ML-r2SCAN predicts that the (211) surface of SrAu3Pt4 (space group P4/mmm) has a surface energy γ of 1.14 J/m².

ML-r2SCAN gives BaBe2H3N3 (space group Cmcm) an optical permittivity ε_opt of 3.93.